Values estimated by a neural network for materials that may not exist (not first-principles results)

compound & symmetry & functional & estimated band-gap energy [eV] \\
\hline
BaEu$_{3}$H$_{4}$Se$_{5}$O$_{4}$ & R3m, #160 & ML-HSE06 hybrid DFT & 0.2 \\
Au$_{2}$NbHfS$_{4}$ & P$\bar{6}$m2, #187 & ML-HSE06 hybrid DFT & 0.0 \\
C8H10FNO4 & P-1 & ML-HSE06 hybrid DFT & 4.5 \\
K3Y2ThP6S18 & Pnma & ML-G0W0 with spin-orbit coupling & 4.0 \\
CsYSe$_{2}$ & R$\bar{3}$m, #166 & ML-HSE06 hybrid DFT & 2.7 \\
NaCdAlP2 & I212121 & an ML model of an optimally tuned hybrid with spin-orbit coupling & 2.2 \\
Ba$_{3}$NaAl$_{2}$RuS$_{8}$ & R$\bar{3}$c, #167 & ML-HSE06 hybrid DFT & 1.6 \\
Te$_{7}$H$_{3}$NO$_{6}$Sb & P2$_{1}$/c, #14 & ML-HSE06 hybrid DFT & 1.0 \\